Approximate values from a learned model for possibly hypothetical materials (not calculations)

ML-DFT-r2SCAN run on MgMn4S8 (space group C2/m) finished: resistivity times mean free path along worst axis = 132 ×10⁻¹⁶ Ω m²
ML-DFT-r2SCAN run on Zn3Fe2Ba3 (space group Cmcm) finished: resistivity times mean free path along worst axis = 71 ×10⁻¹⁶ Ω m²
ML-DFT-r2SCAN run on Ca4Pt11Rh2Au4 (space group P422) finished: resistivity times mean free path along worst axis = 33.2 ×10⁻¹⁶ Ω m²
ML-DFT-r2SCAN run on SnAl5Sr5 (space group P-6m2) finished: resistivity times mean free path along worst axis = 44.7 ×10⁻¹⁶ Ω m²
ML-DFT-r2SCAN run on V2NiPt2Se7 (space group Pmm2) finished: resistivity times mean free path along worst axis = 161 ×10⁻¹⁶ Ω m²
ML-DFT-r2SCAN run on Pd15Fe3Y2 (space group Cmmm) finished: resistivity times mean free path along worst axis = 26.2 ×10⁻¹⁶ Ω m²
ML-DFT-r2SCAN run on Pt3YSb (space group I4mm) finished: resistivity times mean free path along worst axis = 22.6 ×10⁻¹⁶ Ω m²
ML-DFT-r2SCAN run on Rh4Zr3Si4 (space group Immm) finished: resistivity times mean free path along worst axis = 27.0 ×10⁻¹⁶ Ω m²
ML-DFT-r2SCAN run on Au4YbSr2Sb3 (space group P-4m2) finished: resistivity times mean free path along worst axis = 77 ×10⁻¹⁶ Ω m²
ML-DFT-r2SCAN run on ZrHfSb (space group P4/nmm) finished: resistivity times mean free path along worst axis = 31.9 ×10⁻¹⁶ Ω m²
ML-DFT-r2SCAN run on Ti4CuAg (space group C2/c) finished: resistivity times mean free path along worst axis = 34.0 ×10⁻¹⁶ Ω m²
ML-DFT-r2SCAN run on Zn4Sr3Ba (space group P4/mmm) finished: resistivity times mean free path along worst axis = 20.3 ×10⁻¹⁶ Ω m²